Predictions of a model fitted to DFT for known or invented materials (not first-principles results)

[ML-r²SCAN+rVV10 with HSE06 band edges] 1L-PtTe₂ contacted by Ni(100) (remark: this method failed a lab check): Schottky barrier height for electrons = 0.99 eV
[ML-r²SCAN+rVV10 with HSE06 band edges] monolayer WS2 on Sb(0001) (remark: this method failed a lab check): Schottky barrier height for electrons = 0.40 eV
[ML-r²SCAN+rVV10 with HSE06 band edges] 1L-phosphorene contacted by Ni(110) (remark: this method failed a lab check): Schottky barrier height for electrons = 0.70 eV
[ML-r²SCAN+rVV10 with HSE06 band edges] 1L-HfS₂ contacted by CoSi₂(111) (remark: this method failed a lab check): Schottky barrier height for electrons = 0.37 eV
[ML-r²SCAN+rVV10 with HSE06 band edges] 1L-PbI₂ contacted by TaN(100) (remark: this method failed a lab check): Schottky barrier height for electrons = 0.54 eV
[ML-r²SCAN+rVV10 with HSE06 band edges] 1L-antimonene contacted by Pd(100) (remark: this method failed a lab check): Schottky barrier height for electrons = 1.02 eV
[ML-r²SCAN+rVV10 with HSE06 band edges] 1L-ZrS₃ contacted by Os(0001) (remark: this method failed a lab check): Schottky barrier height for electrons = 0.14 eV
[ML-r²SCAN+rVV10 with HSE06 band edges] 1L-ZrNCl contacted by Zn(10-10) (remark: this method failed a lab check): Schottky barrier height for electrons = 0.21 eV
[ML-r²SCAN+rVV10 with HSE06 band edges] 1L-WSSe (Se side down) contacted by ZrC(100) (remark: this method failed a lab check): Schottky barrier height for electrons = 0.66 eV
[ML-r²SCAN+rVV10 with HSE06 band edges] 1L-ZrS₂ contacted by Ta(110) (remark: this method failed a lab check): Schottky barrier height for electrons = 0.66 eV
[ML-r²SCAN+rVV10 with HSE06 band edges] monolayer WSSe (Se side down) on Ti3C2Cl2 (remark: this method failed a lab check): Schottky barrier height for electrons = 1.35 eV
[ML-r²SCAN+rVV10 with HSE06 band edges] 1L-GeSe contacted by NiAl(110) (remark: this method failed a lab check): Schottky barrier height for electrons = 1.04 eV